Predictions of a model fitted to DFT for possibly hypothetical materials (not simulated directly)

With ML-r2SCAN+rVV10 with HSE06 band edges, we obtain for Pa-3 RuTe2(111) on P3121 BeF2(10-11) a VBO (RuTe2 − BeF2) of 5.90 eV.
With ML-r²SCAN, we obtain for a-SiO2/a-HfO2 (oxide layer: 50% Ba + 50% Ca) (remark: a learned potential made the glass; this method failed a lab check; the HfO2 is largely crystalline) a ΔV_T of -1.181 V.
With ML-r²SCAN, we obtain for YGa in contact with N-terminated diamond(001) an areal energy density of the interface of 1.43 J m-2.
With an ML model of the study of a defect (r2SCAN, against HSE06's band edges, with one trapped carrier's self-interaction removed), we obtain for a hydrogen interstitial defect in rhombohedral Ba3Ge2Te6 (R-3c, no. 167) (remark: further charges may be stable) a ΔH_f of the defect at E_F = E_VBM + E_g/2 in its most favorable growth limit of 1.52 eV.
With ML-r²SCAN, we obtain for melt-quenched amorphous GaYSiOx (Ga:Y:Si = 65:25:10) (remark: a learned potential made the glass) a static dielectric constant of 12.3.
With ML-HSE06, we obtain for Ba2SrLaZn3SnGe5 (Amm2) an estimated energy band gap of 0.00 eV.
With ML-r²SCAN, we obtain for Sm2O3 (Cmc21) an enthalpy of formation of -3.67 eV atom⁻¹.
With ML-r2SCAN+U, we obtain for monoclinic Ge2K2O5Se5W2 (C2/c, no. 15) an enthalpy of formation of -1.37 eV atom⁻¹.
Calculations on the (210) surface of Fr3RhF6 (Fm-3m) (from the bulk band edges) with ML-HSE06 yield an IP of 5.62 eV.
Calculations on body-centered cubic Na(110) on top of tetragonal FeNi(100) with ML-r2SCAN+rVV10 (remark: this method failed a lab check) yield an interface separation energy of 1.50 J m-2.
With ML-r²SCAN, we obtain for Zr2Ga in contact with In2AsP(001) an areal energy density of the interface of -0.67 J m-2.
With an ML model of the study of a defect (r2SCAN+rVV10, against HSE06's band edges), we obtain for a phosphorus atom occupying a sulfur lattice site in orthorhombic lithium trisulfide (Fdd2, no. 43) (remark: further charges may be stable) a ΔH_f of the defect at E_F = E_VBM + E_g/2 in its most favorable growth limit of 1.86 eV.
Calculations on an orthorhombic PtGe(011)/trigonal Hf2N2S(0001) stack with ML-r2SCAN+rVV10 with HSE06 band edges (remark: this method failed a lab check) yield an n-type SBH of 0.09 eV.
Calculations on orthorhombic GaH2TcTh (Cmcm, no. 63) with ML-PBEsol yield an incompressibility of 126 GPa.
With ML-r²SCAN, we obtain for the (010) surface of C9H8MnO8 (P-1) (from the bulk band edges) an IP of 5.12 eV.
With ML-r²SCAN, we obtain for melt-quenched amorphous tellurium bismuth oxide (Bi/(Te+Bi) = 0.18) (remark: a learned potential made the glass) a static dielectric constant of 24.1.